Estimated by a model fitted to DFT

1. fluorite CaF2 (110)/mullite-type Bi2Al4O9 (010) junction: ML-r2SCAN+rVV10 ideal work of separation (W_sep) 0.48 J m-2